Predictions of a model fitted to DFT for known or invented materials (not first-principles results):

At the ML-hybrid DFT (HSE06) level, monoclinic MgInBSe4 (C2) shows an index of refraction of 2.42.
According to ML-r2SCAN+rVV10, tetragonal K2AgAuBr6 (I4/mmm) has a hole effective mass in the ab plane of 0.253 m_0.
According to ML-r2SCAN+rVV10, Ba5Ta4O15(0001) with a ZrOS(100) overlayer has a dipole-induced potential shift at the interface of 2.30 eV.
According to ML-DFT (r2SCAN), orthorhombic SiNi2Pt (Immm) has an ε_2^inter(1.25 eV) of 35.5.
At the ML-DFT (r2SCAN) level, SrNi4As2 (Cmmm) shows an ε_2^inter(5 eV) of 6.06.
At the ML-r2SCAN+rVV10 level, orthorhombic H8PbSe11S6O8 (C2221) shows an energy of the next conduction band above the lowest one of 0.02 eV.
According to ML-DFT (r2SCAN), orthorhombic ErScSe3 (Pnma) has an elastic modulus c12 of 47 GPa.
According to ML-r2SCAN+rVV10 and r2SCAN, monoclinic In2AlAsTe3 (Cm) has an absolute value of the hydrostatic piezoelectric modulus d_h of 3.45 pC/N.
At the ML-DFT (r2SCAN) level, cubic MnSi (Pm-3m) shows a logarithmic derivative of the magnetic moment with respect to volume of 2.06.
At the ML-DFT (r2SCAN) level, LaWN3 (R3c) shows a r²SCAN bandgap excluding SOC of 1.48 eV.
At the ML-r2SCAN + SOC level, rhombohedral BaCa6O(PO4)4 (R-3m) shows a bandgap (r2SCAN, SOC included) of 4.83 eV.
According to ML-r2SCAN shifted to the HSE06 gap, trigonal CoPtNbO6 (P312) has a long-wavelength refractive index of 2.68.